Estimated by a model fitted to DFT

ML-predicted r²SCAN+rVV10 predicts that the LaRu2(100) [Fd-3m]/PdSi(011) [Pnma] interface has a work of interfacial separation of 3.32 J/m².